{"formula": "Cs₅Ag₂In₂ReS₁₀", "sg": "C2/c", "xc": "ML-r2SCAN+rVV10", "K0 [GPa]": 18}
{"formula": "Cu₂MnSnTe₂Se₂", "sg": "P1", "xc": "ML-r2SCAN+rVV10", "E_f [eV/atom]": -0.4}
{"formula": "K₄Tl₃ScO₈", "sg": "R-3m", "xc": "ML-r²SCAN", "electron effective mass m* [mₑ]": 0.4}
{"formula": "Pd (palladium)", "sg": "P4₁32", "case": "Sr in dilute solid solution", "xc": "ML-r²SCAN", "solution enthalpy referenced to the pure solute element [eV]": -0.8}